However they are worded, all statements below give machine-learned estimates of the named method's results, not calculations or measurements. Some random noise has been added.

In the case of SiGe, ordered as zinc blende (the real alloy is random) containing substitutional Au on the Ge site and one Pd atom in an interstitial position as nearest neighbours, the binding energy (separated minus paired, all defects neutral) from ML-HSE06 is 1.2 eV.
Turning to substitutional Al on the Si site and C substituting for Si side by side in silicon, the ML-HSE06 association energy (energy released on pairing, with all species neutral) amounts to 0.7 eV.
Our ML-HSE06 estimate of the defect-pair binding energy (all species neutral, positive for attraction) for Zn occupying one Si site with Te substituting for Si as its nearest neighbour in Si is 2.56 eV.
System: a vacancy with three Bi on neighbouring lattice sites in germanium with interstitial Ta attached; functional: ML-HSE06; interstitial binding energy (relative to the existing neutral cluster and a distant neutral interstitial, positive if bound): about 1.83 eV.
Within the ML-HSE06 approximation, the pair binding energy (energy of the isolated neutral defects minus that of the neutral pair) for the nearest-neighbour pair of the W-on-Ge substitution and the Ge monovacancy in germanium takes the value 1.95 eV.
With exchange and correlation described by ML-HSE06, the neutral-state binding energy for the 1NN complex of a single Zn interstitial with Mn at an interstitial site in Si (Fd-3m) is 1.48 eV.
The ML-HSE06 trap binding energy (last interstitial only, all species neutral, positive if trapped) for Ta at an interstitial site trapped by a cluster of four Si substituted next to a vacancy in germanium is about 3.87 eV.
Note on SiGe, ordered as zinc blende (the real alloy is random) with Cu occupying one Ge site sitting right next to Ta on the Si sublattice: neutral-pair binding energy with ML-HSE06 is 2.6 eV.
Question: For the Sc interstitial trapped by a vacancy with one C on neighbouring lattice sites in Si, what is the interstitial binding energy (relative to the existing neutral cluster and a distant neutral interstitial, positive if bound) in ML-HSE06? Answer: 4.4 eV.
In ML-HSE06, the pair binding energy associated with a complex of W substituting for Si and substitutional Cd on the Si site at nearest-neighbour separation in Si (Fd-3m) (remark: all defects neutral) is about 0.1 eV.
The short answer is that the ML-HSE06 defect binding energy (pair and separate parts all uncharged, positive means bound) for the Cr_i defect as a nearest neighbour of Hf occupying one Si site in Si (Fd-3m) is about 1.4 eV.
For an interstitial Ti atom attached to the vacancy-dopant cluster Sb2V in silicon, the ML-HSE06 interstitial detachment energy (cost of moving the added interstitial far from the cluster, all species neutral) is 2.0 eV.
When germanium with one S atom in an interstitial position sitting right next to a single Al interstitial (remark: all defects neutral) is treated with ML-HSE06, the defect-pair binding energy is 1.4 eV.
